Formula & Symmetry & Method & Mean linear thermal expansion coefficient at 300 K from r2SCAN [ppm/°C] \\
\hline
HfIn$_2$N$_3$ & I4/mmm & ML-r2SCAN, quasi-harmonic to first order & 10.6 \\